Estimated by a model fitted to DFT

ML-estimated r2SCAN+rVV10 gives Im-3m Fe(100) on F-43m SiC(100) (remark: this method failed a lab check: work of separation) a work of separation of 5.99 J/m². ML-estimated r2SCAN+rVV10 predicts that Pm3̄m Cu₃Au(100) covered by P4/mmm BaNb₄O₆(100) has a work of separation of 2.45 J/m².